{"formula": "Co6CuSi (011)", "sg": "Pmmn", "xc": "ML-r2SCAN", "work function Φ [eV]": 4.6}
{"formula": "titanium digermanide (10-11)", "sg": "P6_222", "xc": "ML-PBEsol", "work function Φ [eV]": 4.5}
{"formula": "Pt2ZnAl (111)", "sg": "Fm-3m", "xc": "ML-r2SCAN", "work function Φ [eV]": 4.6}
{"formula": "Sc3TaCo4 (102)", "sg": "P4/mmm", "xc": "ML-r2SCAN", "work function Φ [eV]": 3.7}